* rhombohedral GaZr2I3O12 (R-3c, #167): ML-HSE high-frequency dielectric constant 3.9